formula	functional	shortest interfacial contact distance [Å]
MgSc₂S₄(110) covered by SrMg₂Sb₂(0001)	ML-r2SCAN+rVV10	2.40